Estimated by a model fitted to DFT

P-3m1 Hf2N2S(01-11) covered by Fm-3m argon(100) was studied in ML-r2SCAN+rVV10, where its interface separation energy equals 0.17 J m⁻². Within ML-r2SCAN+rVV10, P-3m1 Li2CeN2(0001) covered by P6_3/mmc Ta2GaC(0001) (remark: this method failed a lab check: work of separation) is found to have an interface separation energy of 1.09 J m⁻². I4_1/amd hafnium silicate (110) covered by Pnma TlAgTe(001) was studied in ML-r2SCAN+rVV10, where its interface separation energy equals 0.37 J m⁻². I4/mmm MoSi2(101) on P63/mmc Nb2GaC(0001) was studied in ML-r2SCAN+rVV10, where its interface separation energy equals 4.7 J m⁻². F-43m cadmium sulfide (110) covered by Pm-3m SrHg(110) was studied in ML-r2SCAN+rVV10 (remark: this method failed a lab check: work of separation), where its interface separation energy equals 1.48 J m⁻². P6_3/mmc molybdenum ditelluride (0001) covered by Pm-3m VTc(111) was studied in ML-r2SCAN+rVV10 (remark: this method failed a lab check: work of separation), where its interface separation energy equals 1.63 J m⁻². Within ML-r2SCAN+rVV10, Fm-3m diiridium phosphide (111) covered by P6_422 tantalum disilicide (10-11) is found to have an interface separation energy of 3.75 J m⁻². Within ML-r2SCAN+rVV10, F-43m titanium cobalt antimonide (110) covered by Im-3m lithium(110) (remark: this method failed a lab check: work of separation) is found to have an interface separation energy of 1.88 J m⁻². Within ML-r2SCAN+rVV10, R-3m KTbS2(0001) covered by R-3c alumina(0001) is found to have an interface separation energy of 0.67 J m⁻². P6_3mc beryllium oxide (11-20) covered by Fm-3m nickel disilicide (111) was studied in ML-r2SCAN+rVV10 (remark: this method failed a lab check: work of separation), where its interface separation energy equals 0.46 J m⁻². Within ML-r2SCAN+rVV10, P6_3/mmc vanadium aluminum carbide (0001) covered by Cmcm niobium monoboride (010) is found to have an interface separation energy of 4.76 J m⁻². P-31m ditantalum nitride (11-2-1) covered by Fm-3m palladium(111) was studied in ML-r2SCAN+rVV10, where its interface separation energy equals 4.63 J m⁻². P-3m1 calcium magnesium nitride (10-11) covered by I222 Ag2BaSnS4(001) was studied in ML-r2SCAN+rVV10, where its interface separation energy equals 0.62 J m⁻². Within ML-r2SCAN+rVV10, Pnma Pt2Ge3(100) covered by Fm-3m scandium antimonide (100) is found to have an interface separation energy of 1.92 J m⁻². C2/m tantalum ditelluride (20-1) covered by P-3m1 dititanium oxide (10-10) was studied in ML-r2SCAN+rVV10, where its interface separation energy equals 2.13 J m⁻². Within ML-r2SCAN+rVV10, I4mm PZT 50/50 (110) [perovskite (100)] covered by Amm2 potassium niobate (100) is found to have an interface separation energy of 1.22 J m⁻².